Surrogate-model predictions

iridium(110) with a Cu3Al(100) overlayer by ML-predicted r2SCAN+rVV10 -> work of separation per unit area 4.53 J m-2
Fm-3m K2PtCl6(111) on I41/amd ScVO4(100) by ML-predicted r2SCAN+rVV10 -> work of separation per unit area 0.46 J m-2
Sb2Te2Se(0001) with a LiGa(111) overlayer by ML-predicted r2SCAN+rVV10 (remark: this method failed a lab check: work of separation) -> work of separation per unit area 0.54 J m-2
aluminum diboride (10-11) with a gold(111) overlayer by ML-predicted r2SCAN+rVV10 -> work of separation per unit area 2.25 J m-2
thorium diselenide (101) with a VTc(100) overlayer by ML-predicted r2SCAN+rVV10 (remark: this method failed a lab check: work of separation) -> work of separation per unit area 2.25 J m-2
ZrGeTe4(010) with a strontium pyroniobate (010) overlayer by ML-predicted r2SCAN+rVV10 -> work of separation per unit area 0.23 J m-2
PtSb(10-11) with a nickel diantimonide (101) overlayer by ML-predicted r2SCAN+rVV10 -> work of separation per unit area 1.7 J m-2
P63/mmc PtSb(10-10) on I4/mmm MoSi2(001) by ML-predicted r2SCAN+rVV10 -> work of separation per unit area 1.98 J m-2
NaTlO2(10-14) with a Ni3Sn4(100) overlayer by ML-predicted r2SCAN+rVV10 (remark: this method failed a lab check: work of separation) -> work of separation per unit area 1.47 J m-2
Ir4Si5(10-1) with a copper(100) overlayer by ML-predicted r2SCAN+rVV10 -> work of separation per unit area 3.22 J m-2
barium orthostannate (001) with a cesium bromide (110) overlayer by ML-predicted r2SCAN+rVV10 -> work of separation per unit area 0.44 J m-2
P63/mmc Hf2S(10-10) on Pm-3m ScPt3(111) by ML-predicted r2SCAN+rVV10 -> work of separation per unit area 3.12 J m-2